Within ML-r2SCAN with HSE06 band edges, Se vacancy in Al7CuSnTe10Se4 (C2/m) (in the growth that favours it most) (remark: further charges may be stable) is found to have a midgap formation energy of 1.54 eV. C20H10Y2O18 (P-1) was studied in ML-r2SCAN+rVV10, where its hole effective mass equals 7.5 m0. ThHf5N8 (P4332) was studied in ML-hybrid DFT (HSE06), where its predicted electronic band gap equals 2.26 eV. the body-centered cubic Nb (100)/cubic SrTiO$_{3}$ (100) interface was studied in ML-r2SCAN+rVV10 (remark: this method failed a lab check), where its work of separation equals 2.69 J/m2. O-terminated diamond (001) covered by PtBi was studied in ML-r2SCAN with HSE06 band edges (remark: this method failed a lab check), where its n-type Schottky barrier equals 2.73 eV. Within ML-r2SCAN+rVV10, PtPbCuHgCa4 (I-4) is found to have a shear modulus of 22.3 GPa. a-Si$_{0.52}$Al$_{0.21}$La$_{0.15}$Ti$_{0.12}$O$_{1.82}$ was studied in an ML model of a learned potential, where its mass per unit volume equals 3.10 g/cm^3. Mg2MoO5 (R3) was studied in ML-r2SCANh, where its ε$_{∞}$ equals 3.69. Within ML-DFT (r2SCAN), Bi3Y on amorphous HfO2 with 2 O/nm² between them (remark: a learned potential made the glass; this method failed a lab check) is found to have an effective gate work function φ$_{m}$,eff of 4.00 eV. the cubic Sr$_{3}$SnO (100)/hexagonal V$_{2}$AlC (0001) interface was studied in ML-r2SCAN+rVV10 (remark: this method failed a lab check), where its work of separation equals 2.20 J/m2. Within ML-r2SCAN with HSE06 band edges, tin-site mercury (Hg$_{Sn}$) in tetragonal ZnIn$_{2}$SnP$_{4}$ (I$\bar{4}$2m, tetragonal) (in the growth limit that most favours this defect) (remark: further charges may be stable) is found to have a midgap formation energy of 1.51 eV. β-Ga$_{2}$O$_{3}$ (010) covered by LaIr$_{2}$ was studied in ML-r2SCAN with HSE06 band edges (remark: this method failed a lab check), where its n-type Schottky barrier equals 0.52 eV. the 3R-CuCrO$_{2}$ (1$\bar{1}$02)/double perovskite Ca$_{3}$WO$_{6}$ (001) interface was studied in ML-r2SCAN+rVV10 (remark: this method failed a lab check), where its work of separation equals 1.64 J/m2. Within ML-DFT (r2SCAN), tetragonal HfRuIr$_{6}$ (P4/mmm, tetragonal) is found to have a shear modulus of 207 GPa. Within an ML model of the study of adsorption in HSE06+D4 (starting from r2SCAN's structures), the (110) surface of RuSiTe (P21/c) is found to have an adsorption energy ΔE_O calculated with HSE06+D4 of -0.13 eV. Within ML-DFT (r2SCAN), tetragonal Co$_{3}$IrN (I$\bar{4}$2m, tetragonal) is found to have a plasma frequency of 2.99 eV. tetragonal WSi$_{2}$ (001)/tetragonal ZnP$_{2}$ (001) was studied in ML-r2SCAN+rVV10 with HSE06 band edges (remark: this method failed a lab check), where its n-type Schottky barrier equals 0.93 eV. Within ML-r2SCAN+U, CuBe14HgO16 (Pmmm) is found to have a shear modulus of 113 GPa. Ag2Ir3Sc5O10 (C2/m) was studied in ML-DFT (r2SCAN), where its formation energy equals -2.42 eV/atom. The (21$\bar{1}$) surface plane of monoclinic Zr$_{8}$Co$_{2}$N (C2/m, monoclinic) was studied in ML-DFT (r2SCAN), where its WF equals 3.59 eV. A silver monovacancy (V$_{Ag}$) in tetragonal silver indium diselenide (I$\bar{4}$2d, tetragonal) was studied in ML-r2SCAN+rVV10 with HSE06 band edges (remark: further charges may be stable), where its ε(0/-1) − E$_{v}$ equals 0.03 eV. A neutral arsenic monovacancy (V$_{As}$) in cubic lanthanum arsenide (Fm$\bar{3}$m, cubic) (As-rich) was studied in ML-r2SCAN+rVV10, where its E$_{f}$ equals 3.25 eV. Within ML-HSE06+SOC, the SiGe (Ge content 71.875%)/SiGe (Ge content 3.125%) heterojunction, (110) orientation, at the in-plane lattice constant of Si$_{0.25}$Ge$_{0.75}$ (remark: this method failed a lab check) is found to have a ΔE$_{v}$ (Si$_{0.28125}$Ge$_{0.71875}$ relative to Si$_{0.96875}$Ge$_{0.03125}$) of 0.39 eV. NbBe on amorphous SiO2 was studied in ML-DFT (r2SCAN) (remark: a learned potential made the glass; this method failed a lab check), where its effective gate work function φ$_{m}$,eff equals 3.97 eV.